# Learned estimates of DFT results for real and hypothetical materials (not calculations)

Y6BiSb3Te2 (space group #12), (31-2) slab
functional: ML-r2SCAN+rVV10
surface formation energy: 0.68 J m-2